Estimated by a model fitted to DFT

When aluminum fluoride (10-14) [R-3c] covered by cadmium telluride (100) [F-43m] is calculated with ML-r²SCAN+rVV10, the work of interfacial separation is 0.5 J/m2. We ran ML-r²SCAN+rVV10 on pentatitanium trisilicide (10-10) [P6_3/mcm] covered by zirconium silicon sulfide (001) [P4/nmm] and found that its work of interfacial separation is 2.7 J/m2. When ruthenium aluminide (110) on top of magnesium carbonate (10−14) is calculated with ML-r²SCAN+rVV10 (remark: this method failed a lab check: a work of adhesion's change between two substrates), the work of separation (WoS) is 0.6 J/m2. When gold(111) on top of strontium oxide (110) is calculated with ML-r²SCAN+rVV10 (remark: this method failed a lab check: a work of adhesion's change between two substrates), the work of separation (WoS) is 1.1 J/m2. We ran ML-r²SCAN+rVV10 on R-3m RbTbSe2(0001) on Fm-3m SrF2(111) and found that its work of interfacial separation is 0.2 J/m2. We ran ML-r²SCAN+rVV10 on barium hexafluorotitanate (10-10) [R-3m] covered by calcium pyrotantalate (100) [Fd-3m] and found that its work of interfacial separation is 0.8 J/m2. We ran ML-r²SCAN+rVV10 on Fm-3m SnF3(110) on R-3m Sr2NI(10-14) and found that its work of interfacial separation is 0.8 J/m2. We ran ML-r²SCAN+rVV10 on cesium chloride (100) [Pm-3m] covered by magnesium oxide (100) [Fm-3m] and found that its work of interfacial separation is 0.3 J/m2. We ran ML-r²SCAN+rVV10 on Cmcm YSi(111) on Fm-3m CdF2(110) (remark: this method failed a lab check: work of separation) and found that its work of interfacial separation is 2.1 J/m2. We ran ML-r²SCAN+rVV10 on CuRhO2(10-14) [R-3m] covered by barium trisulfide (101) [P-42_1m] and found that its work of interfacial separation is 1 J/m2. We ran ML-r²SCAN+rVV10 on I41/amd Sn(110) on P63/mmc Ti3SiC2(0001) and found that its work of interfacial separation is 3.4 J/m2. When Pnma SrNbO3(010) on Fddd Ag2SO4(011) is calculated with ML-r²SCAN+rVV10 (remark: this method failed a lab check: work of separation), the work of interfacial separation is 1.7 J/m2. When zinc germanium phosphide (100) [I-42d] covered by ThIr5(10-10) [P6/mmm] is calculated with ML-r²SCAN+rVV10 (remark: this method failed a lab check: work of separation), the work of interfacial separation is 3.2 J/m2. We ran ML-r²SCAN+rVV10 on Zr5Al3C(10-10) [P6_3/mcm] covered by TiGa3(101) [I4/mmm] and found that its work of interfacial separation is 3.1 J/m2. When titanium aluminide (101) [P4/mmm] covered by iron(II,III) oxide (111) [Fd-3m] is calculated with ML-r²SCAN+rVV10, the work of interfacial separation is 3.1 J/m2. When rhodium(001) on top of nickel disilicide (111) is calculated with ML-r²SCAN+rVV10 (remark: this method has passed no lab check, and failed one on pairs that react), the work of separation (WoS) is 4.7 J/m2. When Na(110) on Ga2O3(010) (β-gallia structure) is calculated with ML-r²SCAN+rVV10 (remark: this method failed a lab check: a work of adhesion's change between two substrates), the work of separation (WoS) is 1.9 J/m2. When zinc thiogallate (100) [I-4] covered by silicon(100) [Fd-3m] is calculated with ML-r²SCAN+rVV10, the work of interfacial separation is 1.6 J/m2. We ran ML-r²SCAN+rVV10 on titanium(0001) on top of TiSi-ended pentatitanium trisilicide (10−11) (remark: this method has passed no lab check, and failed one on pairs that react) and found that its work of separation (WoS) is 4 J/m2. We ran ML-r²SCAN+rVV10 on magnesium bromide (0001) [P-3m1] covered by hafnium silicate (101) [I4_1/amd] and found that its work of interfacial separation is 0.4 J/m2. We ran ML-r²SCAN+rVV10 on beryllium telluride (100) [F-43m] covered by FeNi3(100) [Pm-3m] (remark: this method failed a lab check: work of separation) and found that its work of interfacial separation is 2.1 J/m2. When zinc diphosphide (001) [P4_32_12] covered by copper tantalum selenide (100) [P-43m] is calculated with ML-r²SCAN+rVV10, the work of interfacial separation is 0.6 J/m2. When Ru5Si3(100) [Pbam] covered by cobalt monoboride (001) [Pnma] is calculated with ML-r²SCAN+rVV10, the work of interfacial separation is 4.7 J/m2. We ran ML-r²SCAN+rVV10 on niobium-germanium(110) [Pm-3n] covered by silver(100) [Fm-3m] and found that its work of interfacial separation is 2.8 J/m2.